compound, system, functional, heat of solution with respect to the pure elemental solute [eV]
face-centered cubic Pd, dilute Al solute, ML-DFT-r2SCAN, -2.7
fcc Cu, dilute Ba solute, ML-DFT-r2SCAN, 4.3